ML estimates for real and hypothetical materials.

## Cu3Au(111)/Al2O3(100) (β-gallia structure) stack
ML-r²SCAN+rVV10 with HSE06 band edges results
Ec − EF at the interface: 3.0 eV

## NiAl(110)/LaInO3(001) (orthorhombic perovskite type) stack
ML-r²SCAN+rVV10 with HSE06 band edges results
Ec − EF at the interface: 1.3 eV

## Fe(110) on MgWO4(010) (wolframite structure)
ML-r²SCAN+rVV10 with HSE06 band edges results
Ec − EF at the interface: 0.6 eV

## NiAl(110)/BiOCl(001) (matlockite type) stack
ML-r²SCAN+rVV10 with HSE06 band edges results
Ec − EF at the interface: 0.3 eV

## Nb(110)/LiF(110) (rock salt type) stack
ML-r²SCAN+rVV10 with HSE06 band edges results
Ec − EF at the interface: 4.9 eV

## Pd(001)/SrSnO3(001) (orthorhombic perovskite type) stack
ML-r²SCAN+rVV10 with HSE06 band edges results
Ec − EF at the interface: 0.8 eV

## Rh(111)/Ta3N5(011) (pseudobrookite type) stack
ML-r²SCAN+rVV10 with HSE06 band edges results
Ec − EF at the interface: 0.5 eV

## Cu(001)/Bi2O3(010) (bismite type) stack
ML-r²SCAN+rVV10 with HSE06 band edges results
Ec − EF at the interface: 1.2 eV

## W(110)/KBr(001) (rock salt type) stack
ML-r²SCAN+rVV10 with HSE06 band edges results
Ec − EF at the interface: 2.0 eV

## Fe(110) on HfO2(110) (polar orthorhombic hafnia structure)
ML-r²SCAN+rVV10 with HSE06 band edges results
Ec − EF at the interface: 2.4 eV

## RuAl(110) on LaScO3(001) (orthorhombic perovskite structure)
ML-r²SCAN+rVV10 with HSE06 band edges results
Ec − EF at the interface: 2.4 eV

## Ga(010) on NaTaO3(001) (orthorhombic perovskite structure)
ML-r²SCAN+rVV10 with HSE06 band edges results
Ec − EF at the interface: 0.0 eV

## Bi(0001)/V2O5(001) (shcherbinaite type) stack
ML-r²SCAN+rVV10 with HSE06 band edges results
Ec − EF at the interface: 0.5 eV

## Re(0001) on SiO2(100) (rutile structure)
ML-r²SCAN+rVV10 with HSE06 band edges results
Ec − EF at the interface: 2.9 eV

## Os(0001) on SrO(001) (rock salt structure)
ML-r²SCAN+rVV10 with HSE06 band edges results
Ec − EF at the interface: 2.8 eV

## Pt(001)/BaWO4(101) (scheelite type) stack
ML-r²SCAN+rVV10 with HSE06 band edges results
Ec − EF at the interface: 3.3 eV